* PbTiO<sub>3</sub>/Sr<sub>0.5</sub>Ca<sub>0.5</sub>Zr<sub>0.75</sub>Ti<sub>0.25</sub>O<sub>3</sub> heterojunction on a (001) CaHf<sub>0.25</sub>Sn<sub>0.75</sub>O<sub>3</sub> substrate: an ML model of a dielectric-dependent hybrid + spin-orbit coupling (remark: this method failed a lab check) electron barrier from PbTiO<sub>3</sub> into Sr<sub>0.5</sub>Ca<sub>0.5</sub>Zr<sub>0.75</sub>Ti<sub>0.25</sub>O<sub>3</sub> 1.04 eV
* SrHf<sub>0.5</sub>Ti<sub>0.5</sub>O<sub>3</sub>/KTaO<sub>3</sub> heterojunction on a (001) KTa<sub>0.5</sub>Sb<sub>0.5</sub>O<sub>3</sub> substrate: an ML model of a dielectric-dependent hybrid + spin-orbit coupling (remark: this method failed a lab check) electron barrier from SrHf<sub>0.5</sub>Ti<sub>0.5</sub>O<sub>3</sub> into KTaO<sub>3</sub> -0.94 eV
* LaScO<sub>3</sub>/PbGeO<sub>3</sub> heterojunction on a (001) BaSnO<sub>3</sub> substrate: an ML model of a dielectric-dependent hybrid + spin-orbit coupling (remark: this method failed a lab check) electron barrier from LaScO<sub>3</sub> into PbGeO<sub>3</sub> -4.04 eV
* LaGaO3/BiYO3 on LaScO3(001): an ML model of a dielectric-dependent hybrid + spin-orbit coupling (remark: this method failed a lab check) electron barrier from LaGaO<sub>3</sub> into BiYO<sub>3</sub> -0.56 eV
* Sr<sub>0.5</sub>Pb<sub>0.5</sub>Zr<sub>0.75</sub>Ti<sub>0.25</sub>O<sub>3</sub>/LaScO<sub>3</sub> heterojunction on a (001) LaGaO<sub>3</sub> substrate: an ML model of a dielectric-dependent hybrid + spin-orbit coupling (remark: this method failed a lab check) electron barrier from Sr<sub>0.5</sub>Pb<sub>0.5</sub>Zr<sub>0.75</sub>Ti<sub>0.25</sub>O<sub>3</sub> into LaScO<sub>3</sub> 1.88 eV
* K<sub>0.5</sub>Ag<sub>0.5</sub>Nb<sub>0.5</sub>Sb<sub>0.5</sub>O<sub>3</sub>/SrSnO<sub>3</sub> heterojunction on a (001) KNb<sub>0.5</sub>Sb<sub>0.5</sub>O<sub>3</sub> substrate: an ML model of a dielectric-dependent hybrid + spin-orbit coupling (remark: this method failed a lab check) electron barrier from K<sub>0.5</sub>Ag<sub>0.5</sub>Nb<sub>0.5</sub>Sb<sub>0.5</sub>O<sub>3</sub> into SrSnO<sub>3</sub> -0.26 eV
* β-Al0.5Ga1.5O3/β-Al1.5In0.5O3 on β-In0.25Ga1.75O3(−201): an ML model of a dielectric-dependent hybrid + spin-orbit coupling (remark: this method failed a lab check) electron barrier from β-Al<sub>0.5</sub>Ga<sub>1.5</sub>O<sub>3</sub> into β-Al<sub>1.5</sub>In<sub>0.5</sub>O<sub>3</sub> 0.73 eV
* NaTaO<sub>3</sub>/PbHf<sub>0.25</sub>Sn<sub>0.75</sub>O<sub>3</sub> heterojunction on a (001) LaAlO<sub>3</sub> substrate: an ML model of a dielectric-dependent hybrid + spin-orbit coupling (remark: this method failed a lab check) electron barrier from NaTaO<sub>3</sub> into PbHf<sub>0.25</sub>Sn<sub>0.75</sub>O<sub>3</sub> -0.09 eV
* NaSbO3/AgSbO3 on SrTiO3(001): an ML model of a dielectric-dependent hybrid + spin-orbit coupling (remark: this method failed a lab check) electron barrier from NaSbO<sub>3</sub> into AgSbO<sub>3</sub> -0.99 eV
* PbZr<sub>0.25</sub>Ti<sub>0.75</sub>O<sub>3</sub>/Ba<sub>0.5</sub>Pb<sub>0.5</sub>TiO<sub>3</sub> heterojunction on a (001) BaSnO<sub>3</sub> substrate: an ML model of a dielectric-dependent hybrid + spin-orbit coupling (remark: this method failed a lab check) electron barrier from PbZr<sub>0.25</sub>Ti<sub>0.75</sub>O<sub>3</sub> into Ba<sub>0.5</sub>Pb<sub>0.5</sub>TiO<sub>3</sub> -0.06 eV
* K0.5Ag0.5SbO3/K0.5Ag0.5Ta0.5Nb0.5O3 on SrHf0.5Ge0.5O3(001): an ML model of a dielectric-dependent hybrid + spin-orbit coupling (remark: this method failed a lab check) electron barrier from K<sub>0.5</sub>Ag<sub>0.5</sub>SbO<sub>3</sub> into K<sub>0.5</sub>Ag<sub>0.5</sub>Ta<sub>0.5</sub>Nb<sub>0.5</sub>O<sub>3</sub> 1.70 eV
* β-AlIn0.5Ga0.5O3/β-Al0.5Ga1.5O3 on β-Ga2O3(010): an ML model of a dielectric-dependent hybrid + spin-orbit coupling (remark: this method failed a lab check) electron barrier from β-AlIn<sub>0.5</sub>Ga<sub>0.5</sub>O<sub>3</sub> into β-Al<sub>0.5</sub>Ga<sub>1.5</sub>O<sub>3</sub> 0.44 eV
* Ba<sub>0.5</sub>Pb<sub>0.5</sub>ZrO<sub>3</sub>/BaZr<sub>0.5</sub>Sn<sub>0.5</sub>O<sub>3</sub> heterojunction on a (001) PbHfO<sub>3</sub> substrate: an ML model of a dielectric-dependent hybrid + spin-orbit coupling (remark: this method failed a lab check) electron barrier from Ba<sub>0.5</sub>Pb<sub>0.5</sub>ZrO<sub>3</sub> into BaZr<sub>0.5</sub>Sn<sub>0.5</sub>O<sub>3</sub> 1.39 eV
* La0.5Bi0.5Al0.75Sc0.25O3/CaSnO3 on SrTiO3(001): an ML model of a dielectric-dependent hybrid + spin-orbit coupling (remark: this method failed a lab check) electron barrier from La<sub>0.5</sub>Bi<sub>0.5</sub>Al<sub>0.75</sub>Sc<sub>0.25</sub>O<sub>3</sub> into CaSnO<sub>3</sub> -0.10 eV
* Ba0.5Pb0.5TiO3/LaIn0.5Lu0.5O3 on BaSnO3(001): an ML model of a dielectric-dependent hybrid + spin-orbit coupling (remark: this method failed a lab check) electron barrier from Ba<sub>0.5</sub>Pb<sub>0.5</sub>TiO<sub>3</sub> into LaIn<sub>0.5</sub>Lu<sub>0.5</sub>O<sub>3</sub> 2.94 eV
* KTaO<sub>3</sub>/PbSn<sub>0.5</sub>Ti<sub>0.5</sub>O<sub>3</sub> heterojunction on a (001) BaTiO<sub>3</sub> substrate: an ML model of a dielectric-dependent hybrid + spin-orbit coupling (remark: this method failed a lab check) electron barrier from KTaO<sub>3</sub> into PbSn<sub>0.5</sub>Ti<sub>0.5</sub>O<sub>3</sub> 0.32 eV
* β-In0.25Ga1.75O3/β-Al0.75Ga1.25O3 on β-Al1.5In0.5O3(−201): an ML model of a dielectric-dependent hybrid + spin-orbit coupling (remark: this method failed a lab check) electron barrier from β-In<sub>0.25</sub>Ga<sub>1.75</sub>O<sub>3</sub> into β-Al<sub>0.75</sub>Ga<sub>1.25</sub>O<sub>3</sub> 0.59 eV
* BaZr<sub>0.5</sub>Ti<sub>0.5</sub>O<sub>3</sub>/PbSnO<sub>3</sub> heterojunction on a (001) La<sub>0.5</sub>Y<sub>0.5</sub>ScO<sub>3</sub> substrate: an ML model of a dielectric-dependent hybrid + spin-orbit coupling (remark: this method failed a lab check) electron barrier from BaZr<sub>0.5</sub>Ti<sub>0.5</sub>O<sub>3</sub> into PbSnO<sub>3</sub> -0.46 eV
* β-Ga<sub>2</sub>O<sub>3</sub>/β-Al<sub>1.5</sub>Ga<sub>0.5</sub>O<sub>3</sub> heterojunction on a (010) β-Ga<sub>2</sub>O<sub>3</sub> substrate: an ML model of a dielectric-dependent hybrid + spin-orbit coupling (remark: this method failed a lab check) electron barrier from β-Ga<sub>2</sub>O<sub>3</sub> into β-Al<sub>1.5</sub>Ga<sub>0.5</sub>O<sub>3</sub> 1.46 eV
* PbSn<sub>0.5</sub>Ti<sub>0.5</sub>O<sub>3</sub>/KTa<sub>0.5</sub>Nb<sub>0.5</sub>O<sub>3</sub> heterojunction on a (001) Sr<sub>0.5</sub>Pb<sub>0.5</sub>SnO<sub>3</sub> substrate: an ML model of a dielectric-dependent hybrid + spin-orbit coupling (remark: this method failed a lab check) electron barrier from PbSn<sub>0.5</sub>Ti<sub>0.5</sub>O<sub>3</sub> into KTa<sub>0.5</sub>Nb<sub>0.5</sub>O<sub>3</sub> -0.63 eV
* BaHf<sub>0.25</sub>Ti<sub>0.75</sub>O<sub>3</sub>/PbSnO<sub>3</sub> heterojunction on a (001) BiScO<sub>3</sub> substrate: an ML model of a dielectric-dependent hybrid + spin-orbit coupling (remark: this method failed a lab check) electron barrier from BaHf<sub>0.25</sub>Ti<sub>0.75</sub>O<sub>3</sub> into PbSnO<sub>3</sub> 0.14 eV
* BaSnO3/Ba0.5Sr0.5ZrO3 on SrTiO3(001): an ML model of a dielectric-dependent hybrid + spin-orbit coupling (remark: this method failed a lab check) electron barrier from BaSnO<sub>3</sub> into Ba<sub>0.5</sub>Sr<sub>0.5</sub>ZrO<sub>3</sub> 2.10 eV
* Ba0.5Sr0.5TiO3/YScO3 on BaHf0.25Ti0.75O3(001): an ML model of a dielectric-dependent hybrid + spin-orbit coupling (remark: this method failed a lab check) electron barrier from Ba<sub>0.5</sub>Sr<sub>0.5</sub>TiO<sub>3</sub> into YScO<sub>3</sub> 2.96 eV
* SrSn<sub>0.25</sub>Ti<sub>0.75</sub>O<sub>3</sub>/NaSbO<sub>3</sub> heterojunction on a (001) LaScO<sub>3</sub> substrate: an ML model of a dielectric-dependent hybrid + spin-orbit coupling (remark: this method failed a lab check) electron barrier from SrSn<sub>0.25</sub>Ti<sub>0.75</sub>O<sub>3</sub> into NaSbO<sub>3</sub> -1.53 eV
* CaTiO<sub>3</sub>/Ba<sub>0.5</sub>Sr<sub>0.5</sub>TiO<sub>3</sub> heterojunction on a (001) Ba<sub>0.5</sub>Ca<sub>0.5</sub>SnO<sub>3</sub> substrate: an ML model of a dielectric-dependent hybrid + spin-orbit coupling (remark: this method failed a lab check) electron barrier from CaTiO<sub>3</sub> into Ba<sub>0.5</sub>Sr<sub>0.5</sub>TiO<sub>3</sub> -0.22 eV
* β-Al<sub>0.25</sub>In<sub>0.25</sub>Ga<sub>1.5</sub>O<sub>3</sub>/β-Al<sub>1.5</sub>Ga<sub>0.5</sub>O<sub>3</sub> heterojunction on a (001) β-Al<sub>0.75</sub>Ga<sub>1.25</sub>O<sub>3</sub> substrate: an ML model of a dielectric-dependent hybrid + spin-orbit coupling (remark: this method failed a lab check) electron barrier from β-Al<sub>0.25</sub>In<sub>0.25</sub>Ga<sub>1.5</sub>O<sub>3</sub> into β-Al<sub>1.5</sub>Ga<sub>0.5</sub>O<sub>3</sub> 1.38 eV
* Ca<sub>0.5</sub>Pb<sub>0.5</sub>HfO<sub>3</sub>/PbSnO<sub>3</sub> heterojunction on a (001) PbSn<sub>0.75</sub>Ti<sub>0.25</sub>O<sub>3</sub> substrate: an ML model of a dielectric-dependent hybrid + spin-orbit coupling (remark: this method failed a lab check) electron barrier from Ca<sub>0.5</sub>Pb<sub>0.5</sub>HfO<sub>3</sub> into PbSnO<sub>3</sub> -1.85 eV
* CaZr0.5Hf0.5O3/K0.5Na0.5TaO3 on PbTiO3(001): an ML model of a dielectric-dependent hybrid + spin-orbit coupling (remark: this method failed a lab check) electron barrier from CaZr<sub>0.5</sub>Hf<sub>0.5</sub>O<sub>3</sub> into K<sub>0.5</sub>Na<sub>0.5</sub>TaO<sub>3</sub> -2.32 eV
* SrSnO<sub>3</sub>/NaSbO<sub>3</sub> heterojunction on a (001) LaScO<sub>3</sub> substrate: an ML model of a dielectric-dependent hybrid + spin-orbit coupling (remark: this method failed a lab check) electron barrier from SrSnO<sub>3</sub> into NaSbO<sub>3</sub> -1.52 eV
* SrZrO<sub>3</sub>/La<sub>0.5</sub>Y<sub>0.5</sub>LuO<sub>3</sub> heterojunction on a (001) PrScO<sub>3</sub> substrate: an ML model of a dielectric-dependent hybrid + spin-orbit coupling (remark: this method failed a lab check) electron barrier from SrZrO<sub>3</sub> into La<sub>0.5</sub>Y<sub>0.5</sub>LuO<sub>3</sub> 1.61 eV
* K<sub>0.5</sub>Na<sub>0.5</sub>Ta<sub>0.75</sub>Nb<sub>0.25</sub>O<sub>3</sub>/AgNbO<sub>3</sub> heterojunction on a (001) PbHfO<sub>3</sub> substrate: an ML model of a dielectric-dependent hybrid + spin-orbit coupling (remark: this method failed a lab check) electron barrier from K<sub>0.5</sub>Na<sub>0.5</sub>Ta<sub>0.75</sub>Nb<sub>0.25</sub>O<sub>3</sub> into AgNbO<sub>3</sub> -0.51 eV
* PbTiO3/BiGaO3 on BaTi0.75Ge0.25O3(001): an ML model of a dielectric-dependent hybrid + spin-orbit coupling (remark: this method failed a lab check) electron barrier from PbTiO<sub>3</sub> into BiGaO<sub>3</sub> 0.56 eV